* CaSnSb4O12 in C2/c: ML-DFT (r2SCAN) mh 2.98 mₑ